Properties predicted by machine learning for real and hypothetical materials:

tungsten mononitride deposited on SiGe(110); ML-r²SCAN; interface energy: -1.2 J/m²
molybdenum sesquisulfide deposited on silicon(001); ML-r²SCAN; interface energy: 0.7 J/m²
TaIr3 deposited on 3C-SiC(001); ML-r²SCAN; interface energy: 2.0 J/m²
ErGa3 on α-Ga2O3(0001); ML-r²SCAN; interface energy: -2.1 J/m²
Nb3Ga2 on GaP(110); ML-r²SCAN; interface energy: 0.9 J/m²
VNi2Ga deposited on cadmium sulfide (0001); ML-r²SCAN; interface energy: 0.3 J/m²
AuPb3 deposited on 3C-SiC(110); ML-r²SCAN; interface energy: 2.2 J/m²
MoNi4 deposited on 3C-SiC(001); ML-r²SCAN; interface energy: 1.2 J/m²
Pd on BP(110); ML-r²SCAN; interface energy: -0.4 J/m²
Sc3CoC4 on AlP(110); ML-r²SCAN; interface energy: 0.2 J/m²
dicobalt silicide deposited on gallium nitride (0001); ML-r²SCAN; interface energy: 2.2 J/m²
ZrAg deposited on SiGe(110); ML-r²SCAN; interface energy: -0.6 J/m²
RuAl on AlAs(001); ML-r²SCAN; interface energy: 1.2 J/m²
niobium diboride deposited on aluminum phosphide (001); ML-r²SCAN; interface energy: 1.3 J/m²
chromium monoboride deposited on germanium(001); ML-r²SCAN; interface energy: 2.1 J/m²
HfNi2Ga deposited on zinc oxide (0001); ML-r²SCAN; interface energy: -1.9 J/m²
titanium phosphide deposited on aluminum phosphide (001); ML-r²SCAN; interface energy: 1.4 J/m²
ScNi2Ga on Si(110); ML-r²SCAN; interface energy: -0.1 J/m²
Er3Si5 deposited on 4H-SiC(0001); ML-r²SCAN; interface energy: 1.3 J/m²
RhGe on CdS(10-10); ML-r²SCAN; interface energy: 1.2 J/m²
ZrNi2Si2 on AlGaAs2(001); ML-r²SCAN; interface energy: 1.0 J/m²
VPt on InP(001); ML-r²SCAN; interface energy: 0.6 J/m²
Yb3Ge5 deposited on zinc telluride (001); ML-r²SCAN; interface energy: 0.0 J/m²
gadolinium disilicide deposited on Cd2SeTe(001); ML-r²SCAN; interface energy: -0.8 J/m²